# Properties predicted by machine learning for known or invented materials

VCrCo6 (P-6m2) by ML-r2SCAN => log moment slope with log volume 2.45